Machine-learning estimates, not calculations

At the ML-estimated HSE06 level, Ag on Ge's site next to Al on Ge's site in diamond-cubic Ge (Fd-3m) shows a binding energy (Fermi level at the valence band's top) of 0.6 eV.

According to ML-HSE06, an extra, interstitial In atom paired with a Ni interstitial in bixbyite In2O3 (Ia-3) has a binding energy (positive if they attract) (In_i(+3) + Ni_i(+1) → In_i–Ni_i(+4)) of -1.19 eV.

According to surrogate HSE06, the Ta_Sn-Ta_Sn pair in rutile SnO2 (P42/mnm) has an energy lowering upon pairing, Ta_Sn(+1) + Ta_Sn(+1) → Ta_Sn–Ta_Sn(+2) of -0.21 eV.

According to estimated HSE06, substitutional Se on the C sublattice beside Al on the C site in C (Fd-3m) has a binding energy for all-neutral constituents of 3.6 eV.

At the ML-predicted HSE06 level, the C_O-K_i pair in bixbyite Y2O3 shows a neutral complex dissociation energy of 2.89 eV.

According to ML-HSE06, antimony in place of one gallium atom beside iron replacing a gallium atom in wurtzite GaN (P63mc) has an energy released by the reaction Fe_Ga(-1) + Sb_Ga(+2) → Fe_Ga–Sb_Ga(+1) of 1 eV.

At the estimated HSE06 level, Zn substituting for Ge beside P at a Ge site in rutile GeO2 shows an association energy for P_Ge(+1) + Zn_Ge(-2) → P_Ge–Zn_Ge(-1) of 1.2 eV.

According to estimated HSE06, substitutional Al on the B sublattice paired with In in place of one B atom in h-BN (P63/mmc) has a binding energy of the +1 complex of 0.49 eV.

At the estimated HSE06 level, the N_C-W_Si complex in 4H-SiC shows a pair binding energy for a Fermi level at the valence band's top of -1.23 eV.

According to surrogate HSE06, an extra O atom between lattice sites adjacent to N on the O sublattice in β-Ga2O3 has an energy lowering upon pairing, N_O(+3) + O_i(+1) → N_O–O_i(+4) of 1.32 eV.

At the estimated HSE06 level, S in place of one As atom paired with the As vacancy in zinc-blende AlAs (F-43m) shows a binding energy at E_F = the conduction band's bottom of 0.69 eV.

At the ML-HSE06 level, one Na atom in place of a host Cu atom immediately neighbouring Ga on the Cu sublattice in cuprite Cu2O shows a binding energy of the neutral pair of 0.08 eV.

At the ML-estimated HSE06 level, substitutional Mg on the Ca sublattice paired with Mg in place of one Ca atom in fluorite CaF2 shows a binding energy (positive if they attract) (Mg_Ca(-1) + Mg_Ca(0) → Mg_Ca–Mg_Ca(-1)) of 0.23 eV.

At the ML-HSE06 level, the nearest-neighbour pair of the Ta_Zn substitutional defect and a single Ca atom replacing In in crystalline InGaZnO4, with Ga and Zn ordered in rows shows a binding energy (Fermi level at the conduction band's bottom) of 0.45 eV.

At the ML-estimated HSE06 level, the P-on-Ga substitution adjacent to Be at an interstitial site in zinc-blende GaSb shows a neutral-state association energy of 0.86 eV.

At the estimated HSE06 level, Li substituting for Zn as a nearest neighbour of substitutional C on the O site in zincite (ZnO) shows a charge-conserving binding energy for C_O(+4) + Li_Zn(0) → C_O–Li_Zn(+4) of 3.57 eV.